# Predictions of a model fitted to DFT for possibly hypothetical materials

When monoclinic lanthanum niobate (LaNbO4) (P21/c, #14) is calculated with ML-r2SCAN meta-GGA, the Debye temperature (ΘD) is 422 K.